Wherever a method is named below, the value is a machine-learned estimate of what it would give, not a calculation or measurement. Some random noise has been added.

For reference, the ML-estimated r2SCAN meta-GGA minimum segregation energy (interface minus semiconductor interior, at the most favourable site) for the Hf_i defect located at the Si(111)/LaCu₂ (relaxed from COD 1524225) boundary (remark: an idealized interface) is -1.08 eV.
The short answer is that the ML-estimated r2SCAN meta-GGA bulk-to-interface segregation energy for an extra Co atom between lattice sites at the Ge(110) face beneath a layer of Pt (remark: an idealized interface) is -1.8 eV.
Here the segregation energy for the a-HfO₁.₂₂N₀.₅₂/SiGe(100) interface with the C_Si substitutional defect (remark: an idealized interface; a learned potential made the glass) is given by ML-estimated r2SCAN meta-GGA as -0.52 eV.
Checked the ML-estimated r2SCAN meta-GGA interface segregation energy (referenced to the dopant inside the semiconductor, negative if the best interface site attracts it) for one Zr atom in an interstitial position at the buried interface of V₃Pd-covered Si(111) (remark: an idealized interface) and got -2.98 eV.
